Approximate values from a learned model (not calculations).

ML-r²SCAN+U gives Ba3FeNb2O9 (space group P-1, #2) (remark: without LO-TO splitting) a highest zone-center phonon of 788 cm⁻¹. ML-r²SCAN+rVV10 gives a VTe2 contact to single-layer MoTe2 a unrelaxed work of separation of 0.31 J/m².